Surrogate-model predictions

1. RbTmS2(10-14)/RbYS2(10-14): ML-estimated r2SCAN+rVV10 interface separation energy 1.05 J/m^2
2. P4/mbm V3B2(110) on Pm-3m SrTl(100): ML-estimated r2SCAN+rVV10 interface separation energy 2.62 J/m^2
3. PbTe(110)/RbCaF3(110): ML-estimated r2SCAN+rVV10 interface separation energy 0.64 J/m^2
4. ZrGeTe4(010)/tetragonal BaTiO3(110): ML-estimated r2SCAN+rVV10 interface separation energy 0.42 J/m^2
5. BaAg2(011)/ScGe(111): ML-estimated r2SCAN+rVV10 interface separation energy 1.12 J/m^2
6. Li(100)/Ti5Si4(001): ML-estimated r2SCAN+rVV10 interface separation energy 2 J/m^2
7. CsAu(110)/LiZnN(110): ML-estimated r2SCAN+rVV10 interface separation energy 0.75 J/m^2
8. Hf5Si3(0001)/SiTe2(0001): ML-estimated r2SCAN+rVV10 interface separation energy 2.7 J/m^2
9. Dy(0001)/hexagonal MoTe2(0001): ML-estimated r2SCAN+rVV10 (remark: this method failed a lab check: work of separation) interface separation energy 1.66 J/m^2
10. TaP(001)/HgCdO2(100): ML-estimated r2SCAN+rVV10 (remark: this method failed a lab check: work of separation) interface separation energy 3.81 J/m^2
11. Pt(111)/Y2BiO2(101): ML-estimated r2SCAN+rVV10 interface separation energy 2.18 J/m^2
12. P6/mmm YCu5(10-10) on Pm-3m TbMg(110): ML-estimated r2SCAN+rVV10 interface separation energy 2.39 J/m^2